# Approximate values from a learned model for real and hypothetical materials (not simulated directly)

1. Nb3Sb(VO4)6 (R3, #146), temperature: 300 K: ML-r2SCAN isotopically pure lattice thermal conductivity 1.2 W/(m K)
2. orthorhombic inverse perovskite Ca3GeO (Pnma, #62): ML-r2SCAN+rVV10 mean lattice thermal conductivity with one isotope of each element at 300 K by the Boltzmann equation in r2SCAN 3.2 W/(m K)
3. Be2HgPd3Se6 (Pmm2, #25), temperature: 300 K: ML-r2SCAN isotopically pure lattice thermal conductivity 4 W/(m K)
4. Ca4HgGeO9 (P-1, #2), temperature: 300: ML-r2SCAN mean lattice thermal conductivity with one isotope of each element at 300 K by the Boltzmann equation in r2SCAN 2.6 W/(m K)
5. RaTbAgTe3 (Cmcm, #63), temperature: 300 K: ML-r2SCAN+rVV10 isotopically pure lattice thermal conductivity 1.3 W/(m K)
6. CaAl2Tl2Si5O15 (Pmma, #51), temperature: 300: ML-r2SCAN mean lattice thermal conductivity with one isotope of each element at 300 K by the Boltzmann equation in r2SCAN 1.2 W/(m K)
7. SrAg2SnSe4 (Ama2): ML-r2SCAN+rVV10 mean lattice thermal conductivity with one isotope of each element at 300 K by the Boltzmann equation in r2SCAN 0.4 W/(m K)
8. Ag2MgIn2S5 (Cm, #8): ML-r2SCAN mean lattice thermal conductivity with one isotope of each element at 300 K by the Boltzmann equation in r2SCAN 1.3 W/(m K)
9. Lu2S2(CN2) (P-3m1, #164): ML-r2SCAN mean lattice thermal conductivity with one isotope of each element at 300 K by the Boltzmann equation in r2SCAN 7 W/(m K)
10. CsGa3Te4 (P-3m1), temperature: 300: ML-r2SCAN mean lattice thermal conductivity with one isotope of each element at 300 K by the Boltzmann equation in r2SCAN 1.5 W/(m K)
11. BaZn2(PO4)2 (P2_1/c, #14), temperature: 300 K: ML-r2SCAN isotopically pure lattice thermal conductivity 1.1 W/(m K)
12. CdIn2Se4 (Fd-3m), at 300 K: ML-r2SCAN isotopically pure lattice thermal conductivity 3.1 W/(m K)
13. ZnAs2 (I4_122, #98), temperature: 300 K: ML-r2SCAN isotopically pure lattice thermal conductivity 5 W/(m K)
14. MgCdSe2 (P3m1, #156), temperature: 300 K: ML-r2SCAN+rVV10 isotopically pure lattice thermal conductivity 8 W/(m K)
15. Fe2TiSi (Fm-3m, #225), temperature: 300 K: ML-r2SCAN isotopically pure lattice thermal conductivity 90 W/(m K)
16. Cd4SnSe6 (Cc, #9): ML-r2SCAN+rVV10 mean lattice thermal conductivity with one isotope of each element at 300 K by the Boltzmann equation in r2SCAN 1.4 W/(m K)